Surrogate-model predictions

When interstitial S [+2] in Al2O3 (C2/m) (θ-phase) is calculated with ML-estimated r2SCAN, the kinetic barrier to long-range diffusion is 0.68 eV.